Machine-learned estimates follow: all values approximate what the named method would give, and none is a calculation or measurement. Some random noise has been added.

ML-estimated r²SCAN+rVV10 | the antimony(0001)/Hf-ended hafnium diboride (0001) boundary decorated with 4.9 atoms/nm² of Cl (remark: this method has passed no lab check, and failed one on pairs that react) | work of separation after relaxation | about 0.7 J/m2
What does ML-estimated DFT (r2SCAN) give for the dopant segregation energy (positive if the dopant prefers the semiconductor interior to every interface site) of the P_Si substitutional defect at the plane of contact between Hf0.7Al0.3O1.59N0.18 and SiGe(001) (remark: an idealized interface; a learned potential made the glass)? -0.90 eV.
With ML-estimated DFT (r2SCAN), the relaxed work of adhesion for rhodium(001) on thorium dioxide (111) with 6.5e14 Mn atoms per square centimetre between them (remark: not checked against measurements) is about 1.1 J/m2.
[ML-estimated hybrid DFT (HSE06)] The vacancy-dopant cluster binding energy (amount by which the neutral cluster lies below all its isolated neutral parts) for the vacancy-centred CGa3V cluster in diamond cubic Si (Fd-3m) is 4.2 eV.
Modelling the gold(001)/ditantalum boride (101) stack with N at a dose of 3.1e14 cm^-2 between the layers (remark: not checked against measurements) with ML-estimated DFT (r2SCAN), one finds that the relaxed work of adhesion is 1.9 J/m2.
